Surrogate-model predictions

The O–Ta complex (O_N–Ta_Ga) in alpha-GaN was studied in ML-HSE06 hybrid DFT, where its binding energy (positive if they attract) (between neutral defects) equals 0.28 eV.
The N–Mn complex (N_As–Mnᵢ) in zinc-blende AlAs was studied in surrogate HSE06 hybrid DFT (remark: shallow levels aren't counted), where its transition level above valence band (+1/0) equals 1.45 eV.
The Ba–Cu complex (Ba_Ge–Cu_Ge) in quartz-type GeO₂ was studied in ML-predicted HSE06 hybrid DFT (remark: shallow levels aren't counted), where its transition level above valence band (+1/0) equals 1.48 eV.
C on B's site next to Zn on B's site in h-BN (P63/mmc) was studied in ML-HSE06 hybrid DFT, where its binding energy (positive if they attract) (C_B(+1) + Zn_B(0) → C_B–Zn_B(+1)) equals 0.77 eV.
Interstitial W diffusion in corundum Al₂O₃ (q=+6) was studied in ML-HSE06 hybrid DFT, where its migration barrier equals 4.99 eV.
The Ge–vacancy complex (Ge_Si–V_Si) in 3C-SiC was studied in estimated HSE06 hybrid DFT (remark: shallow levels aren't counted), where its transition level below conduction band (+1/0) equals 2.17 eV.
The F–Fe complex (F_O–Feᵢ) in bixbyite In₂O₃ was studied in ML-predicted HSE06 hybrid DFT, where its binding energy (positive if they attract) (F_O(+1) + Fe_i(0) → F_O–Fe_i(+1)) equals 0.14 eV.
Within estimated HSE06 hybrid DFT, Be on Zr's site next to Li on Zr's site in monoclinic ZrO2 (P21/c) is found to have a binding energy (positive if they attract) (Be_Zr(0) + Li_Zr(-1) → Be_Zr–Li_Zr(-1)) of 1.56 eV.
Within ML-predicted HSE06 hybrid DFT, the N–N complex (N_C–Nᵢ) in C (Fd3̄m) is found to have a binding energy (positive if they attract) (between neutral defects) of 4.24 eV.
The N–P complex (N_O–P_O) in monoclinic Ga₂O₃ was studied in ML-HSE06 hybrid DFT, where its binding energy (positive if they attract) (N_O(+1) + P_O(+3) → N_O–P_O(+4)) equals 2.45 eV.
Diffusion of Be-site Hf via Be vacancies in wurtzite BeO (q=0) was studied in surrogate r2SCAN meta-GGA, where its migration barrier equals 2.53 eV.
Within ML-HSE06 hybrid DFT, Pt migration by the interstitial mechanism in TiO2 (P42/mnm) (rutile, charge 0) is found to have a migration barrier of 1.11 eV.